Machine-learning estimates, not calculations

ML-r2SCAN+rVV10 run on Fm-3m AgBr(100) on Fm-3m ScN(100) finished: work of separation = 0.66 J/m²
ML-r2SCAN+rVV10 run on P6₃/mmc TaS₂(0001) on an I-42d AgAlS₂(101) substrate (remark: this method failed a lab check: work of separation) finished: work of separation = 0.37 J/m²
ML-r2SCAN+rVV10 run on Pmmn Cu₃Al(100) on a P6₃/mcm Ti₅Si₃(10-10) substrate finished: work of separation = 3.44 J/m²
ML-r2SCAN+rVV10 run on Pc Ag₂ZnSiO₄(010) on a P4₂/nmc ZrO₂(100) substrate finished: work of separation = 1.85 J/m²
ML-r2SCAN+rVV10 run on Fm-3m Cu(110) on I-42m Cu2ZnSiTe4(110) (remark: this method failed a lab check: work of separation) finished: work of separation = 1.39 J/m²
ML-r2SCAN+rVV10 run on Fm-3m ThN(100) on Fm-3m NiO(100) (remark: this method failed a lab check: work of separation) finished: work of separation = 1.04 J/m²
ML-r2SCAN+rVV10 run on Sn(100) on MgWO4(−111) (wolframite structure) (remark: this method failed a lab check: a work of adhesion's change between two substrates) finished: work of separation = 0.37 J/m²
ML-r2SCAN+rVV10 run on Fm-3m SnTe(111) on a Fd-3m C(111) substrate finished: work of separation = 2 J/m²
ML-r2SCAN+rVV10 run on Fm-3m Pd(100) on a P6₃/mmc Li₃As(0001) substrate (remark: this method failed a lab check: work of separation) finished: work of separation = 1.96 J/m²
ML-r2SCAN+rVV10 run on P4/mmm BaNb₄O₆(001) on a Cmc2₁ Sr₂Nb₂O₇(010) substrate (remark: this method failed a lab check: work of separation) finished: work of separation = 1.15 J/m²
ML-r2SCAN+rVV10 run on Fd-3m Pd₁₃Te₃(111) on a P-3m1 Sb₂Te(0001) substrate finished: work of separation = 1.99 J/m²
ML-r2SCAN+rVV10 run on I4/mcm TiSb₂(110) on a Cmcm CaSO₄(001) substrate (remark: this method failed a lab check: work of separation) finished: work of separation = 0.49 J/m²
ML-r2SCAN+rVV10 run on Fm-3m Al(110) on a P6/mmm Li₃N(11-20) substrate (remark: this method failed a lab check: work of separation) finished: work of separation = 1.86 J/m²
ML-r2SCAN+rVV10 run on P-3m1 CaMg₂Sb₂(0001) on a Fm-3m K₂Pt(111) substrate finished: work of separation = 0.64 J/m²
ML-r2SCAN+rVV10 run on Ba(110)/V-ended V₃Si(111) (A15 structure) (remark: this method has passed no lab check, and failed one on pairs that react) finished: work of separation = 1.75 J/m²
ML-r2SCAN+rVV10 run on P-3m1 Co2AlSi2(0001) on Cmce Ga(001) finished: work of separation = 1.87 J/m²
ML-r2SCAN+rVV10 run on P4/nmm ThOTe(001) on a C2/m Al₂O₃(100) substrate finished: work of separation = 0.33 J/m²
ML-r2SCAN+rVV10 run on Pnma IrGe(011) on a P-3m1 SrMg₂N₂(10-11) substrate (remark: this method failed a lab check: work of separation) finished: work of separation = 1.71 J/m²
ML-r2SCAN+rVV10 run on P-31c Ti6O(0001) on P4bm Ba2TiSi2O8(100) (remark: this method failed a lab check: work of separation) finished: work of separation = 1.91 J/m²
ML-r2SCAN+rVV10 run on P6₃/mmc Ti₂GaC(0001) on a P6/mmm YGa₂(10-11) substrate finished: work of separation = 3.32 J/m²
ML-r2SCAN+rVV10 run on Fd-3m YPt₂(110) on a P4/nmm ZrSiS(001) substrate finished: work of separation = 1.32 J/m²
ML-r2SCAN+rVV10 run on R-3c CaCO₃(0001) on a P4₁2₁2 SiO₂(101) substrate finished: work of separation = 2.47 J/m²
ML-r2SCAN+rVV10 run on P6₃/mmc LaSeF(10-10) on a Pnma CsPbBr₃(010) substrate finished: work of separation = 0.48 J/m²
ML-r2SCAN+rVV10 run on Pm-3m TiRu(110) on a Pnma YF₃(010) substrate (remark: this method failed a lab check: work of separation) finished: work of separation = 1.17 J/m²
ML-r2SCAN+rVV10 run on P6/mmm VB2(10-12) on Pm-3m Ti3AlN(100) finished: work of separation = 4.49 J/m²
ML-r2SCAN+rVV10 run on Cmcm YGe(001) on a Pnnm Pd₂B(010) substrate finished: work of separation = 2.5 J/m²
ML-r2SCAN+rVV10 run on Cmcm CrB(111) on a P6/mmm YCu₅(10-10) substrate finished: work of separation = 3.53 J/m²
ML-r2SCAN+rVV10 run on Pm-3m AuZn(100) on a Cmcm CaAg(001) substrate finished: work of separation = 2.31 J/m²
ML-r2SCAN+rVV10 run on Ce(111)/B-ended Mo₂B(001) (CuAl2 structure) (remark: this method has passed no lab check, and failed one on pairs that react) finished: work of separation = 3.45 J/m²
ML-r2SCAN+rVV10 run on C2/m MnPS₃(001) on a F-43m ZnS(110) substrate finished: work of separation = 0.2 J/m²
ML-r2SCAN+rVV10 run on Cmcm ScSi(010) on Fm-3m Li2Te(111) (remark: this method failed a lab check: work of separation) finished: work of separation = 0.91 J/m²
ML-r2SCAN+rVV10 run on Pnma NiGe(011) on a P4/nmm TmOI(001) substrate (remark: this method failed a lab check: work of separation) finished: work of separation = 0.35 J/m²